{"formula": "monoclinic La₆AsP₂Se₃", "sg": "C2/m", "xc": "ML-r2SCAN+rVV10", "absorptive part of the interband relative permittivity at 3 eV": 5.29}